Estimated by a model fitted to DFT

crystal	theory	remark	result
body-centered cubic Nb(111)/rhombohedral RbHoSe2(10-11)	ML-predicted r²SCAN+rVV10	this method failed a lab check: work of separation	separation work 1.3 J m⁻²
tetragonal Ta2Si(112)/CrB-type TaB(001)	ML-predicted r²SCAN+rVV10	-	separation work 5 J m⁻²
trigonal Ta2C(01-11)/foordite SnNb2O6(100)	ML-predicted r²SCAN+rVV10	this method failed a lab check: work of separation	separation work 1.3 J m⁻²
B2 ThTe(100)/Cu3Au-type NbIr3(111)	ML-predicted r²SCAN+rVV10	-	separation work 4.5 J m⁻²
tetragonal Hf2Ge(112)/orthorhombic WTe2(001)	ML-predicted r²SCAN+rVV10	-	separation work 1.2 J m⁻²
orthorhombic YGe3(001)/tetragonal PdHg(101)	ML-predicted r²SCAN+rVV10	-	separation work 1.9 J m⁻²
Hf(0001) coating on TiAl-terminated Ti3AlN(001) (antiperovskite type)	ML-predicted r²SCAN+rVV10	this method has passed no lab check, and failed one on pairs that react	ideal work of separation (W_sep) 3.6 J m⁻²
rhombohedral Y2C(10-14)/orthorhombic Ta5B6(010)	ML-predicted r²SCAN+rVV10	-	separation work 3.3 J m⁻²
trirutile MgSb2O6(001)/cubic KBr(100)	ML-predicted r²SCAN+rVV10	-	separation work 0.9 J m⁻²
orthorhombic TiGe2(010)/fcc Cu(100)	ML-predicted r²SCAN+rVV10	-	separation work 2.5 J m⁻²
P6422 TaSi2(0001) on P-3m1 PtTe2(0001)	ML-predicted r²SCAN+rVV10	-	separation work 1.2 J m⁻²
cubic TiPtGe(110)/tetragonal CdGeAs2(101)	ML-predicted r²SCAN+rVV10	-	separation work 1.8 J m⁻²
cubic ScPt3(111)/TaN(10-10) [P-6m2]	ML-predicted r²SCAN+rVV10	-	separation work 2.3 J m⁻²
Pm-3m TmIn3(110) on Fm-3m DyH2(111)	ML-predicted r²SCAN+rVV10	-	separation work 1.4 J m⁻²
cubic C(111)/hexagonal MoTe2(0001)	ML-predicted r²SCAN+rVV10	-	separation work 1 J m⁻²
tetragonal PbClF(001)/rhombohedral RbLaSe2(10-14)	ML-predicted r²SCAN+rVV10	-	separation work 0.4 J m⁻²